Machine-learning estimates, not calculations

| formula | functional | remark | work of separation [J/m²] |
|---|---|---|---|
| cubic ScSb(100) on cubic PtAl(110) | ML-estimated r²SCAN+rVV10 | - | 1.9 |
| CoAl(110) on an Al2O3(100) (β-gallia structure) substrate | ML-estimated r²SCAN+rVV10 | this method failed a lab check: a work of adhesion's change between two substrates | 0.5 |
| hexagonal Nb2AlC(0001) on cubic ZrMo2(111) | ML-estimated r²SCAN+rVV10 | - | 5.9 |
| Al(001) on TaN(001) (rock salt structure) | ML-estimated r²SCAN+rVV10 | this method has passed no lab check, and failed one on pairs that react | 2.1 |
| tetragonal FePt(001) on MgCu2-type YPt2(111) | ML-estimated r²SCAN+rVV10 | - | 3.7 |
| hexagonal Ru(10-11) on tetragonal Nb3Si(100) | ML-estimated r²SCAN+rVV10 | - | 5.1 |
| trigonal TiTe2(0001) on β-BaCu4S3(010) | ML-estimated r²SCAN+rVV10 | this method failed a lab check: work of separation | 0.5 |
| trigonal La2O2S(0001) on orthorhombic PbBr2(100) | ML-estimated r²SCAN+rVV10 | - | 0.3 |
| cubic LaPt2(110) on trigonal SrMg2Bi2(10-11) | ML-estimated r²SCAN+rVV10 | this method failed a lab check: work of separation | 1.6 |
| delafossite PtCoO2(01-12) on cubic CsPbF3(110) | ML-estimated r²SCAN+rVV10 | this method failed a lab check: work of separation | 0.7 |
| cubic ZnSe(100) on cubic PbTiO3(110) | ML-estimated r²SCAN+rVV10 | - | 1.1 |
| tetragonal CoGa3(001) on tetragonal SnO(001) | ML-estimated r²SCAN+rVV10 | this method failed a lab check: work of separation | 1 |
| cubic Laves phase MgCu2(100) on 4H-CdBr2(0001) | ML-estimated r²SCAN+rVV10 | this method failed a lab check: work of separation | 0.3 |
| orthorhombic GdScO3(100) on tetragonal SnO(001) | ML-estimated r²SCAN+rVV10 | - | 0.4 |
| zinc-blende BN(111)B on rhombohedral RbLaS2(0001) | ML-estimated r²SCAN+rVV10 | - | 0.3 |
| Im-3m W(100) on Pm-3m SrMg(100) | ML-estimated r²SCAN+rVV10 | - | 2.8 |
| cubic Yb(111) on orthorhombic Si2N2O(100) | ML-estimated r²SCAN+rVV10 | this method failed a lab check: work of separation | 3.5 |
| B1 LiF(100) on orthorhombic AlInN2(100) [wurtzite (11-20)] | ML-estimated r²SCAN+rVV10 | - | 0.7 |
| Fm-3m YSe(100) on Cmmm Nb5B6(010) | ML-estimated r²SCAN+rVV10 | - | 2.1 |
| rhombohedral KErS2(0001) on tetragonal PbTiO3(100) | ML-estimated r²SCAN+rVV10 | - | 0.5 |
| 413 MAX phase AlTi4N3(0001) on rhombohedral perovskite CsGeI3(11-20) | ML-estimated r²SCAN+rVV10 | this method failed a lab check: work of separation | 1.9 |
| orthorhombic Ag2GeO3(001) on cubic BaS(100) | ML-estimated r²SCAN+rVV10 | - | 1.2 |
| orthorhombic Ti6Ge5(110) on cubic YMg(111) | ML-estimated r²SCAN+rVV10 | - | 3.1 |
| Nb(110) on a W2B(101) (CuAl2 structure) substrate | ML-estimated r²SCAN+rVV10 | this method has passed no lab check, and failed one on pairs that react | 5.4 |
| hexagonal YSi2(10-11) on β-Ta2N(10-10) | ML-estimated r²SCAN+rVV10 | - | 3.1 |
| Fm-3m Rh(111) on Pnma YAlO3(110) | ML-estimated r²SCAN+rVV10 | this method failed a lab check: work of separation | 1.4 |
| orthorhombic Ni3B(001) on tetragonal Zr3GeO8(001) | ML-estimated r²SCAN+rVV10 | this method failed a lab check: work of separation | 1.7 |
| Ag(001) on a Ta2O5(110) (B-type pentoxide structure) substrate | ML-estimated r²SCAN+rVV10 | this method failed a lab check: a work of adhesion's change between two substrates | 0.8 |
| orthorhombic ZrSi(001) on tetragonal CoPt(001) | ML-estimated r²SCAN+rVV10 | - | 4.3 |
| monoclinic Ir4Si5(001) on cubic YMg(110) | ML-estimated r²SCAN+rVV10 | - | 3 |
| F-43m ZnTe(100) on Fm-3m RbF(100) | ML-estimated r²SCAN+rVV10 | - | 0.4 |
| Pm-3m TiIr3(110) on R-3m Bi3Se4(0001) | ML-estimated r²SCAN+rVV10 | - | 2.5 |